# Approximate values from a learned model for real and hypothetical materials (not calculations)

Q: What does ML-DD-RSH-CAM give for Ca-site Co (Co_Ca) in orthorhombic CaGe2O5 (remark: further charges may be stable)?
A: The charge-state transition level (0/-1) referenced to the VBM is 5.49 eV.

Q: What does ML-r2SCAN with HSE06 band edges give for As-site C (C_As) in ZnGaAsTe [R3m] (remark: further charges may be stable)?
A: The charge-state transition level (0/-1) referenced to the VBM is 0.02 eV.

Q: What does ML-r2SCAN+rVV10 with HSE06 band edges give for an As-site vacancy (V_As) in Ge2BAs [I-42d] (remark: further charges may be stable)?
A: The charge-state transition level (0/-1) referenced to the VBM is 0.19 eV.

Q: What does ML-hybrid DFT (HSE06) give for Er-site Zr (Zr_Er) in NaErO2 [C2/c] (remark: further charges may be stable; 4f levels left out)?
A: The charge-state transition level (0/-1) referenced to the VBM is 5.78 eV.